Machine-learning estimates, not calculations

When TiAl-terminated Ti3AlC(001) with a Pt(111) overlayer is calculated with ML-predicted r2SCAN+rVV10 (remark: this method has passed no lab check, and failed one on pairs that react), the W_sep is 5.14 J/m^2. When CuAlO2(10-10) (P63/mmc)/ScVO4(101) (I41/amd) is calculated with ML-predicted r2SCAN+rVV10, the W_sep is 1.06 J/m^2. When YH2(111) (Fm-3m)/Sr2NBr(10-14) (R-3m) is calculated with ML-predicted r2SCAN+rVV10 (remark: this method failed a lab check: work of separation), the W_sep is 0.5 J/m^2. When Nb3B4(101) (Immm)/BaSnF6(01-12) (R-3) is calculated with ML-predicted r2SCAN+rVV10 (remark: this method failed a lab check: work of separation), the W_sep is 1.89 J/m^2. We ran ML-predicted r2SCAN+rVV10 on Dy(10-11) (P63/mmc)/PtCoO2(01-12) (R-3m) and found that its W_sep is 4.14 J/m^2. We ran ML-predicted r2SCAN+rVV10 on NdPdBi(110) (F-43m)/SiO2(10-11) (P3221) and found that its W_sep is 2.19 J/m^2. We ran ML-predicted r2SCAN+rVV10 on CoGe2(111) (Cmce)/Ba3SnO(100) (Pm-3m) and found that its W_sep is 1.72 J/m^2. When Zr(0001) on LiNbO3(11−20) (lithium niobate structure) is calculated with ML-predicted r2SCAN+rVV10 (remark: this method failed a lab check: a work of adhesion's change between two substrates), the W_sep is 2.89 J/m^2. We ran ML-predicted r2SCAN+rVV10 on LiZn(111) (Fd-3m)/Yb(111) (Fm-3m) and found that its W_sep is 1.29 J/m^2. We ran ML-predicted r2SCAN+rVV10 on TiSi(001) (Pnma)/Nb(110) (Im-3m) and found that its W_sep is 3.62 J/m^2. We ran ML-predicted r2SCAN+rVV10 on ZnWO4(010) (P2/c)/MgO(100) (Fm-3m) and found that its W_sep is 0.58 J/m^2. When WC(11-20) (P-6m2)/BeS(100) (F-43m) is calculated with ML-predicted r2SCAN+rVV10 (remark: this method failed a lab check: work of separation), the W_sep is 2.29 J/m^2. We ran ML-predicted r2SCAN+rVV10 on P4/mmm NbRu(101) on R-3m KErTe2(0001) (remark: this method failed a lab check: work of separation) and found that its W_sep is 0.37 J/m^2. When Hf5Ge3(10-10) (P63/mcm)/AlAs(110) (F-43m) is calculated with ML-predicted r2SCAN+rVV10 (remark: this method failed a lab check: work of separation), the W_sep is 2.35 J/m^2. We ran ML-predicted r2SCAN+rVV10 on I41/amd YPO4(110) on P63/mmc K3As(0001) and found that its W_sep is 0.56 J/m^2. We ran ML-predicted r2SCAN+rVV10 on Pa-3 PdAs2(110) on Fd-3m ZnGa2O4(100) (remark: this method failed a lab check: work of separation) and found that its W_sep is 1.22 J/m^2.